According to ML-r²SCAN+rVV10, MgO$_{2}$H$_{2}$ (0001) on Sr$_{2}$SnS$_{4}$ (010) has a shortest nearest-neighbor distance across the interface of 2.08 angstrom.